Properties predicted by machine learning for real and hypothetical materials (not first-principles results)

With ML-r²SCAN, we obtain for Cu with F in solid solution (700 K) a free energy of segregation to grain boundaries of -0.9 eV. Calculations on Cu with Hf in solid solution (850 K) with ML-r²SCAN yield a free energy of segregation to grain boundaries of -0.8 eV. Calculations on Li in Mo at 900 K with ML-r²SCAN yield a free energy of segregation to grain boundaries of -0.6 eV. With ML-r²SCAN, we obtain for Sc in Co at 400 K a free energy of segregation to grain boundaries of -0.9 eV. With ML-r²SCAN, we obtain for Ni with Mn in solid solution (900 K) a free energy of segregation to grain boundaries of -0.2 eV. Calculations on Ag with Hg in solid solution (550 K) with ML-r²SCAN yield a free energy of segregation to grain boundaries of -0.1 eV. Calculations on Ga in Pt at 650 K with ML-r²SCAN yield a free energy of segregation to grain boundaries of -0.1 eV. Calculations on Sb in an hcp Co matrix (T = 750 K) with ML-r²SCAN yield a free energy of segregation to grain boundaries of -0.6 eV. With ML-r²SCAN, we obtain for N in Cu at 400 K a free energy of segregation to grain boundaries of -0.7 eV. With ML-r²SCAN, we obtain for Cu with Ga in solid solution (650 K) a free energy of segregation to grain boundaries of -0.2 eV. Calculations on Mg in Cu at 900 K with ML-r²SCAN yield a free energy of segregation to grain boundaries of -0.4 eV. Calculations on Ru with Tl in solid solution (600 K) with ML-r²SCAN yield a free energy of segregation to grain boundaries of -1.0 eV. With ML-r²SCAN, we obtain for In in Ru at 800 K a free energy of segregation to grain boundaries of -0.7 eV. With ML-r²SCAN, we obtain for Ni with Mg in solid solution (550 K) a free energy of segregation to grain boundaries of -0.6 eV. With ML-r²SCAN, we obtain for Al with Te in solid solution (800 K) a free energy of segregation to grain boundaries of -1.1 eV. With ML-r²SCAN, we obtain for Co with Zr in solid solution (600 K) a free energy of segregation to grain boundaries of -1.0 eV. Calculations on Ga in hcp Co at 550 K with ML-r²SCAN yield a free energy of segregation to grain boundaries of -0.2 eV. Calculations on Pt with Cd in solid solution (400 K) with ML-r²SCAN yield a free energy of segregation to grain boundaries of -0.2 eV. Calculations on Pt with Bi in solid solution (550 K) with ML-r²SCAN yield a free energy of segregation to grain boundaries of -0.7 eV. With ML-r²SCAN, we obtain for Cu with Mg in solid solution (700 K) a free energy of segregation to grain boundaries of -0.5 eV. With ML-r²SCAN, we obtain for Ti with Ga in solid solution (550 K) a free energy of segregation to grain boundaries of -0.2 eV. With ML-r²SCAN, we obtain for Pd with Te in solid solution (550 K) a free energy of segregation to grain boundaries of -0.5 eV. With ML-r²SCAN, we obtain for Pd with Sn in solid solution (650 K) a free energy of segregation to grain boundaries of -0.2 eV. With ML-r²SCAN, we obtain for Sn in Cu at 500 K a free energy of segregation to grain boundaries of -0.6 eV. With ML-r²SCAN, we obtain for Au with S in solid solution (650 K) a free energy of segregation to grain boundaries of -0.7 eV. Calculations on Cu with Rh in solid solution (450 K) with ML-r²SCAN yield a free energy of segregation to grain boundaries of -0.1 eV. With ML-r²SCAN, we obtain for I in Ru at 750 K a free energy of segregation to grain boundaries of -1.4 eV. Calculations on Ni with Ge in solid solution (650 K) with ML-r²SCAN yield a free energy of segregation to grain boundaries of -0.4 eV. Calculations on Pd with Nb in solid solution (900 K) with ML-r²SCAN yield a free energy of segregation to grain boundaries of -0.1 eV. Calculations on Hf in W at 800 K with ML-r²SCAN yield a free energy of segregation to grain boundaries of -0.6 eV. Calculations on C in an hcp Co matrix (T = 900 K) with ML-r²SCAN yield a free energy of segregation to grain boundaries of -0.5 eV. With ML-r²SCAN, we obtain for Al with Cl in solid solution (700 K) a free energy of segregation to grain boundaries of -1.4 eV.